Approximate values from a learned model for possibly hypothetical materials (not first-principles results):

compound  space group  system  theory  result
tetragonal CsB₄F₁₃  I4/m  -  ML-r2SCAN+rVV10  valence-band hole effective mass within the ab plane 32 mₑ
tetragonal CaFe₂Ga₂N  P4/mbm  -  ML-DFT (r2SCAN)  max. atomic-sphere spin moment ms 2.27 Bohr magnetons
triclinic Ca₅Mg₂Cr₂CN₁₀  P1  temp. 300 K  ML-DFT (r2SCAN)  off-diagonal contribution to lattice thermal conductivity in percent 15.7
tetragonal Nb₅Cr₄Mn  P4/mmm  -  ML-DFT (r2SCAN)  logarithmic derivative of the magnetic moment with respect to volume 5.46
rock-salt MgO (100) on top of rhombohedral ZnTiO₃ (0001)  -  -  ML-r2SCAN+rVV10  d_min (film–substrate) 1.97 Å
tetragonal MnCoAl₂  P4/mmm  -  ML-DFT (r2SCAN)  Young modulus 234 GPa
tetragonal YMg₂NiTa  I4mm  -  ML-DFT (r2SCAN)  interband ε2 at 0.75 eV 45.1
PtB2S4O16  P-1  -  ML-r2SCAN shifted to the HSE06 gap  Δn(λ → ∞) 0.067
monoclinic AlZn₂F₈  C2/m  -  ML-DFT (r2SCAN)  vibrational free energy F_vib at T = 1000 K -271 meV per atom
monoclinic La₃YIr₂  C2/m  -  ML-DFT (r2SCAN)  estimated band gap with SOC 0.00 eV
Ti2Fe2Si  C2/c  -  ML-DFT (r2SCAN)  density of states at the Fermi level 0.638 per eV per atom
In3Ni4Mo2At3O25  P-1  -  ML-r2SCAN+U  maximum phonon frequency 914 1/cm
tetragonal Na₂CN₂  I4/mcm  -  ML-DFT (r2SCAN)  vibrational free energy F_vib at T = 50 K 84.5 meV per atom
orthorhombic ThNiIn₂  Cmcm  -  ML-DFT (r2SCAN)  magnetization 0.029 T
triclinic CuSn(NH₃)₂(OH)₆  P1̄  -  ML-r2SCAN+rVV10  phonon band centre 1112 1/cm
monoclinic MnZn₁₁Hg₃Rh₅  Cm  -  ML-DFT (r2SCAN)  theoretical density 10.3 g/cm³